compound; symmetry; method; real part ε1 of the complex permittivity for 633 nm light
Ba2Zn7Ga; No. 115; ML-r²SCAN; -11
Ti3Ru4Zn; No. 123; ML-r²SCAN; 21